Rough figures, taken from calculations and perturbed at random.

Applied to a nearest-neighbor Cuᵢ–Lu_Hf pair in monoclinic hafnium oxide, approximate hybrid DFT (HSE06) gives the complex binding energy (neutral defects, positive = bound) as 4.8 eV.
Approximate hybrid DFT (HSE06) predicts the metastable charge-state transition level (2+/1+) under the CBM for Al on Zr's site next to Cl on O's site in monoclinic ZrO2 (P21/c) to be 4.98 eV.
Within the approximate hybrid DFT (HSE06) approximation, the metastable charge-state transition level (1+/0) under the CBM for Cl on Te's site next to Cl on Te's site in zinc-blende CdTe (F-43m) (remark: the host may rearrange around Cl_Te–Cl_Te(0)) takes the value 0.5 eV.
In the approximate hybrid DFT (HSE06) description of Si on Ga's site next to a vacancy of As in CuAu-I ordered InGaAs2 (P-4m2, an ordered alloy), the charge-state transition level (2+/1+) referenced to the VBM is about 0.23 eV.
At the approximate DFT (r2SCAN) level, the migration barrier in all three dimensions for diffusion of the Si_B-Vac_B complex in BAs (boron arsenide) (F-43m, zinc-blende, q = -2) is 3.62 eV.
For the charge-state transition level (1+/1-) under the CBM of a nearest-neighbor Mg_Zr–F_O pair in monoclinic zirconia (P2₁/c) (remark: the host may rearrange around F_O–Mg_Zr(+1)), approximate hybrid DFT (HSE06) yields 3.6 eV.
With the approximate DFT (r2SCAN) functional, the ΔE_seg (bulk Si → interface) for Cu in an interfacial interstitial site of the Ge-on-Si(111) heterostructure (1.95×10¹⁴ per cm²) (remark: another sort of site lies lower) works out to -0.1 eV.
Note that the approximate r²SCAN+rVV10 with HSE06 band edges conduction band lineup (PtTeSe measured from PdS₂) for PtTeSe on PdS2 is about -0.1 eV.
The hole injection barrier that approximate r²SCAN+rVV10 with HSE06 band edges assigns to Fddd TiGe2(111) on Pbam PbZrO3(100) (remark: this method failed a lab check: a barrier's change between two metals on one substrate) is about 1.20 eV.
For the GaAs₀.₆₈₇₅P₀.₃₁₂₅/AlAs₀.₆₈₇₅P₀.₃₁₂₅ heterojunction on a (001) AlAs₀.₆₈₇₅P₀.₃₁₂₅ substrate, the conduction band lineup (AlAs₀.₆₈₇₅P₀.₃₁₂₅ measured from GaAs₀.₆₈₇₅P₀.₃₁₂₅) expected from approximate HSE06 + spin-orbit coupling is -0.19 eV.
For F on O's site next to Sc on Hf's site in HfZrO4 (Pc, an ordered alloy), approximate DFT (r2SCAN) gives the lowest calculated energy vs. the NN pair (charge 0, separation 4.81 Å) as about 0.3 eV.
The complex binding energy (neutral defects, positive = bound) obtained with approximate hybrid DFT (HSE06) for a nearest-neighbor La_Zr–La_Zr pair in ZrSiO₄ (zirconium silicate) (I4₁/amd) is about 0.35 eV.
For Y on Zr's site next to a vacancy of O in monoclinic ZrO2 (P21/c), the complex binding energy (neutral defects, positive = bound) expected from approximate hybrid DFT (HSE06) is 3.77 eV.
The highest transition-state energy among solute hops that approximate DFT (r2SCAN) assigns to diffusion of the Ru_Ni-Vac_Ni complex in NiSi₂ (nickel disilicide) (Fm-3m, fluorite-type) (remark: The final single points moved r2SCAN's barrier by +0.33 eV, so it depends on the k-points, or on which electronic state a run finds; In r2SCAN the search met a form with two or more host atoms on other elements' sites, 2.3 eV under the path's top; The r2SCAN search in 96 sites also met a path whose top is at only about 3.0 eV) is 4.1 eV.
The approximate HSE06 + spin-orbit coupling data give the conduction band lineup (Al₀.₁₂₅Ga₀.₈₇₅As₀.₉₃₇₅P₀.₀₆₂₅ measured from GaAs) for GaAs/Al0.125Ga0.875As0.9375P0.0625 on GaAs(001) as 0.1 eV.
Entry for a nearest-neighbor Nᵢ–In_Ga pair in α-gallium nitride: approximate hybrid DFT (HSE06) complex binding energy (In_Ga⁰ + Nᵢ¹⁺ ⇌ (In_Ga-Nᵢ)¹⁺, positive = bound) = about -0.65 eV.
